Rough figures, taken from calculations and perturbed at random

* monoclinic ZrO2, magnesium–carbon defect pair (Mg_Zr–C_O): approximate DFT-HSE06 (remark: the host may rearrange around C_O–Mg_Zr(+6); C_O–Mg_Zr(+6) may not be converged; C_O(+6) may not be converged) complex binding energy ((C_O–Mg_Zr)^{6+} from C_O^{6+} + Mg_Zr^{0}, energy released on pairing) 1.61 eV
* 4H-SiC (P63mc), B on Si's site next to Sc on Si's site: approximate DFT-HSE06 complex binding energy ((B_Si–Sc_Si)^{0} from B_Si^{0} + Sc_Si^{0}, energy released on pairing) 1.58 eV